tetragonal Ag2BeSiSe4 in I-4, Al_Be
functional: ML-DD-RSH-CAM
remark: further charges may be stable
donor level (+/0) above E_v: 2.86 eV

orthorhombic MgHg2S3 in Cmc21, H_i
functional: ML-r²SCAN+rVV10 with HSE06 band edges
remark: further charges may be stable
donor level (+/0) above E_v: 1.71 eV

monoclinic Be3Zn6Te2Se7 in C2/m, Va_Se
functional: ML-DD-RSH-CAM
remark: further charges may be stable
donor level (+/0) above E_v: 1.42 eV

cubic SrY2O4 (strontium yttrate) in Fd-3m, Ta_Y
functional: ML-HSE06
remark: further charges may be stable
donor level (+/0) above E_v: 4.84 eV

orthorhombic AlZnTe4Rh in Pbcm, Eu_Zn
functional: ML-r²SCAN with HSE06 band edges
remark: further charges may be stable
donor level (+/0) above E_v: 0.34 eV

CaBi2O4 in C2/m, Eu on Ca's site
functional: ML-HSE06
remark: further charges may be stable
donor level (+/0) above E_v: 2.43 eV

monoclinic LaSr2NbN4 in P21/m, Va_Nb
functional: ML-DD-RSH-CAM
remark: further charges may be stable
donor level (+/0) above E_v: 2.29 eV

orthorhombic SrAgAsO4 in Cmcm, Mo_As
functional: ML-DD-RSH-CAM
remark: further charges may be stable
donor level (+/0) above E_v: 3.90 eV

InGeO3 in P-31m, F on O's site
functional: ML-DD-RSH-CAM
remark: further charges may be stable
donor level (+/0) above E_v: 3.87 eV

monoclinic KNa2Cd3Sb3 in P21/c, Al_Cd
functional: ML-DD-RSH-CAM
remark: further charges may be stable
donor level (+/0) above E_v: 0.60 eV

orthorhombic BaSO4 (barium sulphate) in Pnma, Cl_O
functional: ML-r²SCAN with HSE06 band edges
remark: further charges may be stable
donor level (+/0) above E_v: 3.59 eV

trigonal AgScS2 in P-3m1, Ag_i
functional: ML-DD-RSH-CAM
remark: further charges may be stable
donor level (+/0) above E_v: 2.13 eV

orthorhombic Ga4SnO7 in Pmn21, N_Sn
functional: ML-HSE06
remark: further charges may be stable
donor level (+/0) above E_v: 1.14 eV

monoclinic KSb in P21/c, O_Sb
functional: ML-DD-RSH-CAM
remark: further charges may be stable
donor level (+/0) above E_v: 0.56 eV

orthorhombic BaY2O4 (barium yttrium oxide) in Cmcm, Ba_Y
functional: ML-HSE06
remark: further charges may be stable
donor level (+/0) above E_v: 0.30 eV

rhombohedral Ag2TaSbO6 in R3, H_i
functional: ML-HSE06
remark: further charges may be stable
donor level (+/0) above E_v: 2.74 eV